Estimates for ideal, clean interfaces

At the ML-predicted r²SCAN+rVV10 level, tetragonal BaTiO$_{3}$(100) covered by cubic Nb(110) (remark: this method failed a lab check: work of separation) shows a separation work of 2.8 J m⁻². According to ML-predicted r²SCAN+rVV10, Cmcm YGe(010) on Cmmm Ta5B6(010) has a separation work of 3.5 J m⁻². According to ML-predicted r²SCAN+rVV10, rhombohedral RbTbS$_{2}$(10$\bar{1}$4) covered by cubic CsCl(110) has a separation work of 0.4 J m⁻². According to ML-predicted r²SCAN+rVV10, hexagonal AlTi$_{4}$N$_{3}$(0001) covered by rhombohedral MoB$_{2}$(10$\bar{1}$4) has a separation work of 5.1 J m⁻². According to ML-predicted r²SCAN+rVV10, trigonal MgCl$_{2}$(0001) covered by rhombohedral YI$_{3}$(0001) has a separation work of 0.2 J m⁻². According to ML-predicted r²SCAN+rVV10, trigonal BaZnO$_{2}$(0001) covered by hexagonal NdGa$_{2}$(10$\bar{1}$1) (remark: this method failed a lab check: work of separation) has a separation work of 1.7 J m⁻². At the ML-predicted r²SCAN+rVV10 level, rhombohedral RbTmO$_{2}$(10$\bar{1}$4) covered by cubic Pt(110) (remark: this method failed a lab check: work of separation) shows a separation work of 1.4 J m⁻². According to ML-predicted r²SCAN+rVV10, Im-3m W(111) on Fm-3m YB12(100) has a separation work of 5.2 J m⁻².